README: all listed values are machine-learned estimates of what the stated method would give and should not be cited as calculations or measurements. Some random noise has been added.

The surrogate HSE06 hybrid DFT pair binding energy (> 0 is attractive) for neutral defects for the As–Ru complex (As_{Si}–Ruᵢ) in silicon-I is about 0.58 eV.
For a system consisting of Al at a site normally held by Ge at the interface of germanium(110) with an overlayer of nickel monoboride (relaxed from COD 9008947) (remark: an idealized interface), the surrogate r2SCAN meta-GGA segregation energy (final minus initial energy as the dopant leaves the semiconductor interior for the best interface site) is -1.3 eV.
The segregation energy (final minus initial energy as the dopant leaves the semiconductor interior for the best interface site) obtained with surrogate r2SCAN meta-GGA for an interstitial Li atom at the interface between platinum digermanide and silicon(001) (remark: an idealized interface) is about -0.3 eV.
For the work of separation for yttrium(0001) on yttrium fluoride (010) with C impurities at 1.3e15 cm⁻² where the two meet (remark: this method failed a lab check: a work of adhesion's change between two substrates), the surrogate r2SCAN+rVV10 value is about 1.0 J/m2.
Here the Eb for neutral pair from neutral constituents (positive = bound) for Re on Si's site next to interstitial Fe in α-quartz SiO2 (P3221) is given by surrogate HSE06 hybrid DFT as 5.1 eV.
The value we adopt for the surrogate HSE06 hybrid DFT sequential binding energy (energy with which the preformed neutral cluster holds one further neutral interstitial) of a monovacancy with two C substituted in its first shell in diamond cubic Si (Fd-3m) after capturing N at an interstitial site is about 3.3 eV.
The surrogate r2SCAN+rVV10 number for the relaxed work of separation of copper(001) bonded to divanadium carbide (111) with C at a dose of 1.0e15 cm^-2 in between (remark: this method has passed no lab check, and failed one on pairs that react) is 2.52 J/m2.
Within surrogate HSE06 hybrid DFT, the E_bind (positive means attraction) for neutral defects for Br on Te's site next to Zr on Cd's site in zinc-blende CdTe (F-43m) comes to -0.1 eV.
For a system consisting of the Ta-on-Mo substitution directly beside an added Au atom on top of the layer in single-layer molybdenum disulfide, the surrogate HSE06 hybrid DFT defect-pair binding energy (all species neutral, positive for attraction) is 1.42 eV.
For cerium(001)/tantalum hemicarbide (01-12) with O at a dose of 2.7e14 cm^-2 between film and substrate (remark: not checked against measurements), the surrogate r2SCAN meta-GGA work of adhesion (energy per area to part the interface into relaxed surfaces, leaving the impurity where the energy is lower) is about 2.77 J/m2.
The table lists the surrogate r2SCAN meta-GGA best-site segregation energy (interface minus semiconductor interior) for one Li atom in an interstitial position located at the silicon(001)/tungsten disilicide boundary (remark: an idealized interface) as -0.7 eV.
The surrogate HSE06 hybrid DFT value of the binding energy (positive if they attract) (between neutral defects) for the complex formed by a substitutional Ta impurity at the Ge site and a substitutional Zn impurity at the Ge site in zinc blende SiGe (F-43m, cubic, an ordered alloy) is 0.81 eV.
Surrogate HSE06 hybrid DFT | Sc on Ge's site next to interstitial Fe in zinc-blende SiGe (F-43m, an ordered alloy) | binding energy Eb for neutral pair from neutral constituents (positive means attraction) | about 2.0 eV
If surrogate r2SCAN meta-GGA is used for C at an interstitial site at the interface of germanium(001) with an overlayer of VIr3 (remark: an idealized interface), the resulting solute segregation energy (energy with the dopant at its preferred interface site less that with it in the semiconductor) is about -2.9 eV.
Using surrogate HSE06 hybrid DFT, we find that the binding energy (positive if they attract) (between neutral defects) for the Ru$_{\mathrm{i}}$–Ru$_{\mathrm{i}}$ center in ferroelectric orthorhombic HfO$_2$ is 0.05 eV.
